Surrogate-model predictions (not simulated directly):

| Formula | Space group | Method | Result |
|---|---|---|---|
| Ti2MgCaO6 | #74 | ML-hybrid DFT (HSE06) | ε_inf 4.51 |
| Cu2ZnGaTe2Li2 | #5 | ML-DFT (r2SCAN) | ε_inf 10.5 |
| Hf3Sr4O10 | #60 | ML-DFT (r2SCAN) | ion-clamped dielectric constant (r²SCAN) 3.90 |
| HgBeSi2P4 | #82 | ML-DFT (r2SCAN) | ion-clamped dielectric constant (r²SCAN) 10.3 |